Machine-learning estimates, not calculations

Within ML-HSE06, C on O's site next to Na on Si's site in alpha-quartz SiO2 (P3221) (remark: shallow levels aren't counted) is found to have a ε(-1/-2) − E_V of 5.76 eV.

Sn occupying one Ga site with the Se-on-Sb substitution as its nearest neighbour in zinc-blende GaSb was studied in surrogate HSE06, where its binding energy associated with Se_Sb(+1) + Sn_Ga(+1) → Se_Sb–Sn_Ga(+2) equals -0.29 eV.

Vacancy-mediated Si diffusion in AlAs (F-43m) (zinc-blende, on As's site, paired with a vacancy of As, charge -2) was studied in estimated HSE06, where its migration barrier equals 2.7 eV.

A complex of Se substituting for O and one Ti atom in place of a host Hf atom at nearest-neighbour separation in monoclinic HfO2 (P21/c) was studied in ML-predicted HSE06, where its binding energy (positive if they attract) (Se_O(+4) + Ti_Hf(0) → Se_O–Ti_Hf(+4)) equals 1.3 eV.

Within estimated HSE06, the Mn_Ge-Nb_Ge pair in Ge-I is found to have a binding energy of the complex formed via Mn_Ge(-1) + Nb_Ge(+1) → Mn_Ge–Nb_Ge(0) of 0.89 eV.

Within ML-predicted HSE06, W migration by the interstitial mechanism in Sc2O3 (Ia-3) (bixbyite, charge +6) is found to have a long-range migration barrier of 2.43 eV.

Interstitial Pd diffusion in GaP (F-43m) (zinc-blende, charge +1) was studied in ML-predicted r2SCAN, where its rate-limiting migration barrier equals 0.37 eV.

Within ML-predicted HSE06, the 1NN complex of the F-on-O substitution with Hf at an interstitial site in Hf0.5Zr0.5O2 in hafnia's polar orthorhombic form, with Hf and Zr in alternate (001) planes is found to have a binding energy with the Fermi level at mid-gap of -0.59 eV.

Ni_Si + V_Si complex in the -1 charge state in SiC (F-43m) (3C) was studied in ML-HSE06, where its diffusion barrier equals 4.08 eV.

A complex of a Ga_N substitution and a chlorine interstitial in h-BN (P63/mmc) was studied in ML-HSE06, where its binding energy (positive if they attract) (between neutral defects) equals 2.86 eV.

The In_Al-N_i pair in rhombohedral LaAlO3 was studied in ML-estimated HSE06, where its binding energy (positive if they attract) (In_Al(0) + N_i(+1) → In_Al–N_i(+1)) equals 0.12 eV.

A Re_B substitution paired with an oxygen atom at an interstitial site in cubic BAs (F-43m) was studied in ML-predicted HSE06 (remark: shallow levels aren't counted), where its location of ε(+1/0) above the valence band edge equals 1.08 eV.

Ca on In's site next to Li on Ga's site in InGaZnO4 (P2/m) (an ordered alloy) was studied in ML-predicted HSE06, where its binding energy at E_F = the conduction band's bottom equals -0.72 eV.

Sc on Zn's site next to a vacancy of Zn in zinc-blende ZnSe was studied in ML-HSE06 (remark: shallow levels aren't counted), where its position of the 0/-1 level above the VBM equals 0.37 eV.

Within surrogate HSE06, W in place of one Ga atom beside Hf replacing a Ga atom in wurtzite GaN is found to have a binding energy (attraction positive) for Hf_Ga(+1) + W_Ga(0) + e⁻ → Hf_Ga–W_Ga(0) of 0.41 eV.

An extra, interstitial hydrogen atom paired with a lithium interstitial in wurtzite ZnO was studied in surrogate HSE06 (remark: shallow levels aren't counted), where its +2/0 level below the conduction band minimum equals 0.01 eV.

An interstitial Be atom next to an extra F atom between lattice sites in diamond (C) was studied in ML-predicted HSE06, where its fixed-charge binding energy (q = -1) equals 0.76 eV.

Magnesium substituting for silicon paired with interstitial nitrogen in zircon, ZrSiO4 was studied in surrogate HSE06, where its pair binding energy at total charge -4 equals -1.5 eV.

The Te-on-S substitution immediately neighbouring Se on the S sublattice in 2H-MoS2 (P63/mmc) was studied in ML-estimated HSE06, where its binding energy (positive if they attract) (between neutral defects) equals -0.11 eV.

Within ML-HSE06, Mn on Al moving with a neighbouring V_Al with charge -3 in Al2O3 (R-3c) (corundum) is found to have a hopping barrier for long-range diffusion of 2.46 eV.

A nearest-neighbor pair of a Li_i interstitial and a Sc atom occupying a Cu site in cuprite Cu2O was studied in ML-estimated HSE06, where its pair binding energy for a Fermi level at mid-gap equals -0.38 eV.

The Al_Ce substitutional defect directly beside the Ga_O substitutional defect in fluorite CeO2 was studied in ML-estimated HSE06, where its binding energy (positive if they attract) (Al_Ce(-1) + Ga_O(+3) → Al_Ce–Ga_O(+2)) equals 2.57 eV.

Ta on interstitial sites with charge +2 in tetragonal SrTiO3 was studied in ML-predicted r2SCAN, where its migration barrier equals 2.32 eV.

Within ML-r2SCAN, Mo interstitial [+4] in GeO2 (α-quartz) is found to have a migration energy of 1.38 eV.